- In0.4375Ga0.5625As0.4375Sb0.5625/In0.3125Ga0.6875Sb heterojunction (substrate: InP(001)): ML-HSE06 with spin–orbit coupling (remark: this method failed a lab check) hole barrier from the first layer into the second -0.4 eV
- ordered Mg3In0.75Ga0.25 [P4/mmm, no. 123]: ML-r²SCAN bulk modulus 45 GPa